This document contains no calculations or measurements, only machine-learned estimates of what each named method would give. Some random noise has been added.

The value we adopt for the ML-estimated r2SCAN+rVV10 relaxed separation energy per unit area of W(110) deposited over an amount of Cl equivalent to 0.45 ML on rock salt-type MgO(110) (remark: this method failed a lab check: a work of adhesion's change between two substrates) is 0.65 J/m2.
The ML-estimated r2SCAN number for the separation energy per unit area (after relaxation, impurity kept on the side that minimizes the energy) of the Sn(100)-on-Sc-ended aluminium diboride-type ScB2(0001) interface carrying 10.8 atoms/nm² of B (remark: not checked against measurements) is 1.39 J/m².
ML-estimated r2SCAN interfacial work of separation (both surfaces relaxed, impurity retained by the one that binds it more strongly) for Pb(001) on TiO2-ended cubic perovskite-type SrTiO3(001) with a sheet density of 5.8e14 Si atoms per cm² between them (remark: not checked against measurements): 0.60 J/m².
Estimated relaxed separation energy per unit area for a film of CuAu(101) on Nb2C(01-11) (anti-CdI2 structure) with F at a coverage of 0.50 ML at the interface (remark: this method has passed no lab check, and failed one on pairs that react) (ML-estimated r2SCAN+rVV10): 0.4 J/m2.
The table lists the ML-estimated r2SCAN relaxed separation energy per unit area for Mo-ended Mo3Si(001) (A15 structure) coated with CoAl(110), with a sheet density of 7.7e14 S atoms per cm² at the boundary (remark: not checked against measurements) as 1.5 J/m².
The ML-estimated r2SCAN+rVV10 value of the relaxed separation work for a film of Pt3Sn(111) on rhombohedral trifluoride-type AlF3(01-12) with a sheet density of 6.9e14 H atoms per cm² at the interface (remark: this method failed a lab check: a work of adhesion's change between two substrates) is 0.5 J/m2.
Turning to In(101) bonded to C49-type ZrSi2(001) with 1.4e15 N atoms per square centimetre in between (remark: not checked against measurements), the ML-estimated r2SCAN relaxed work of adhesion amounts to 0.6 J/m².
